# Machine-learning estimates (not calculations)

Task: estimate the ML-r2SCAN meta-GGA result for a tetragonal ordered ZnIn0.5Ga3.5(001) slab (space group P-4m2, tetragonal).
Answer: work function φ 4.28 eV

Task: estimate the ML-r2SCAN+rVV10 result for an orthorhombic Cl1 F3 Ga1 Li1(010) slab (space group C222, orthorhombic).
Answer: ionisation energy 8.55 eV

Task: estimate the ML-HSE06 hybrid DFT result for monoclinic Ba1 In1 O6 P1 Sr1 (space group P21, monoclinic).
Answer: predicted band-gap energy 3.73 eV

Q: What does ML-HSE06 hybrid DFT give for the (111) surface of Y2GeMoO6 (space group P21/c) (from the bulk band edges)?
A: The ionisation energy is 4.65 eV.

Q: What does ML-r2SCAN+rVV10 give for Bi(0001) on a LiYF4(101) (scheelite type) substrate (remark: this method failed a lab check)?
A: The work of interfacial separation per unit area is 0.20 J/m2.

Task: estimate the ML-r2SCAN meta-GGA result for a tetragonal Ba1 C1 V1(001) slab (space group P4mm, tetragonal).
Answer: work function φ 2.84 eV

Task: estimate the ML-r2SCAN+U result for orthorhombic Fe1 Mn2 O6 Ru1 (space group Ibca, orthorhombic) (remark: without LO-TO splitting).
Answer: top zone-centre optical mode 666 cm⁻¹

Task: estimate the ML-RPBE result for the (110) surface of YNiAs (space group F-43m).
Answer: RPBE ΔE_ads(*H) -0.78 eV

Q: What does ML-r2SCAN meta-GGA give for a dilute Ti impurity in metallic silver?
A: The heat of solution with respect to the pure elemental solute is 0.60 eV.

Task: estimate the ML-r2SCAN+rVV10 with HSE06 band edges result for a tetragonal HfO2(001)/stannite Cu2CdGeTe4(001) heterostructure.
Answer: valence band lineup (film measured from the substrate) -4.33 eV

Task: estimate the ML-r2SCAN meta-GGA result for a dilute Sn solute in Mg (space group I-43m).
Answer: heat of solution with respect to the pure elemental solute -0.24 eV

Task: estimate the ML-r2SCAN with HSE06 band edges result for Pd on Al's site in Cs4GaAlBi4 (space group Pc) (in the growth that favours it most) (remark: further charges may be stable).
Answer: midgap formation energy 1.50 eV